Machine-learning estimates, not calculations

{"compound": "Ir(111) in contact with ZrC(001)", "method": "estimated r2SCAN+rVV10", "remark": "this method has passed no lab check, and failed one on pairs that react", "work of separation [J/m²]": 3.5}
{"compound": "Pnma IrGe(011) on Im-3m W(110)", "method": "estimated r2SCAN+rVV10", "work of separation [J/m²]": 4.2}
{"compound": "TiB2(10-11) (P6/mmm) grown on Ta2Ni(110) (I4/mcm)", "method": "estimated r2SCAN+rVV10", "work of separation [J/m²]": 5.1}
{"compound": "NaMgAs(001) (P4/nmm) grown on RbNdS2(10-14) (R-3m)", "method": "estimated r2SCAN+rVV10", "work of separation [J/m²]": 0.7}
{"compound": "Tc(0001) (P63/mmc) grown on Cs2O(0001) (R-3m)", "method": "estimated r2SCAN+rVV10", "remark": "this method failed a lab check: work of separation", "work of separation [J/m²]": 0.6}
{"compound": "Sr(0001) (P63/mmc) grown on AlP(110) (F-43m)", "method": "estimated r2SCAN+rVV10", "remark": "this method failed a lab check: work of separation", "work of separation [J/m²]": 1.3}
{"compound": "Pm-3m HfIr3(110) on Pnma Sb2S3(101)", "method": "estimated r2SCAN+rVV10", "remark": "this method failed a lab check: work of separation", "work of separation [J/m²]": 2.8}
{"compound": "ZrIr3(100) (Pm-3m) grown on LaRh(010) (Cmcm)", "method": "estimated r2SCAN+rVV10", "work of separation [J/m²]": 4}
{"compound": "Y4C5(110) (Pbam) grown on YOF(0001) (R-3m)", "method": "estimated r2SCAN+rVV10", "remark": "this method failed a lab check: work of separation", "work of separation [J/m²]": 1.2}
{"compound": "LaCuO3(11-20) (R-3c) grown on La2TiO5(001) (Pnma)", "method": "estimated r2SCAN+rVV10", "remark": "this method failed a lab check: work of separation", "work of separation [J/m²]": 1.8}
{"compound": "P-3m1 Ta2C(0001) on P6/mmm LaCu2(10-11)", "method": "estimated r2SCAN+rVV10", "work of separation [J/m²]": 3.3}
{"compound": "Hf(10-10) (P63/mmc) grown on TaSi2(10-10) (P6422)", "method": "estimated r2SCAN+rVV10", "work of separation [J/m²]": 4.2}